Estimated by a model fitted to DFT

surrogate r²SCAN+rVV10 gives cubic LuPd(100) grown on cubic Ge(111) (remark: this method failed a lab check: work of separation) an ideal work of separation of 2.9 J m-2.